Estimates, from a fitted model

ML-estimated Debye temperature [K]
Al<sub>4</sub>Ba<sub>5</sub>Sb<sub>5</sub> is 213
Pd<sub>0.7</sub>Ir<sub>0.3</sub> is 332
K<sub>4</sub>W<sub>2</sub>Zn is 126
LaSr<sub>0.27</sub>Ba<sub>0.73</sub>NiO<sub>4</sub> is 361
BeCo<sub>2</sub>P<sub>4</sub>Sn is 493
GeNiTa (Pnma) is 340
CuSe1.5S0.5O5 is 265
As<sub>33</sub>Ca<sub>49</sub>Ni<sub>25</sub> is 311